Machine-learning estimates for materials that may not exist

MgPd (space group Pm-3m) | ML-r2SCAN, quasi-harmonic to first order | r2SCAN-calculated average linear thermal expansivity at T = 300 K: 16 ppm/K
Ce3BN (space group Pm-3m) | ML-r2SCAN, quasi-harmonic to first order | r2SCAN-calculated average linear thermal expansivity at T = 300 K: 8 ppm/K